Approximate values from a learned model for possibly hypothetical materials (not first-principles results)

Calculations on the Zn0.875Mg0.125S0.4375Se0.5625/Ge0.34375Si0.65625 heterojunction on a (001) Si0.5Ge0.5 substrate with ML-HSE06+SOC (remark: this method failed a lab check) yield a conduction band offset (second layer relative to the first layer) of -0.28 eV.